Cs2CdV2O7 (space group P-421m)
functional: ML-r2SCAN+U
separation of the two highest valence bands in the VBM spin channel: 0.002 eV

ZnSbAsO₄ (space group Pbam)
functional: ML-hybrid DFT (HSE06)
predicted band gap with SOC: 4.20 eV

NaAcNiH₆ (space group F4̄3m)
functional: ML-r2SCAN shifted to the HSE06 gap
n_∞: 2.41

LaPdVO₆ (space group P3̄1c)
functional: ML-r2SCAN and HSE06
ionic contribution to the dielectric constant: 26.8

NdV₇O₁₉ (space group P321)
functional: ML-DFT (r2SCAN)
wavenumber ν̃ of the most intense IR line: 713 cm⁻¹

SrPd2Ga3 (space group Cmcm)
functional: ML-DFT (r2SCAN)
resistivity × MFP, worst axis: 21.3 ×10⁻¹⁶ Ω m²

Nb₁₂PdSn₃ (space group Pmmm)
functional: ML-DFT (r2SCAN)
cohesive energy per atom with spin-orbit coupling (SOC): 5.79 eV atom⁻¹

Sc₄Ga₂O₉ (space group R3̄), at 300 K
functional: ML-DFT (r2SCAN)
κ_lat: 9.6 W/mK

KCaSb (space group P4/nmm)
functional: ML-r2SCAN+rVV10 shifted to the HSE06 gap
RI at 589 nm (polarization ⊥ c): 2.87

CuCr₂TiO₆ (space group R3)
functional: ML-r2SCAN+U and HSE06
optical index n: 2.45

Si0.59375Ge0.40625/Zn0.6875Cd0.3125S0.4375Se0.5625 on Si0.46875Ge0.53125(001)
functional: ML-HSE06 with spin–orbit coupling
predicted band gap E_g of Zn₀.₆₈₇₅Cd₀.₃₁₂₅S₀.₄₃₇₅Se₀.₅₆₂₅: 2.05 eV

AgCrGeSe₃ (space group Cmcm)
functional: ML-DFT (r2SCAN)
second-order elastic constant C66: 23.6 GPa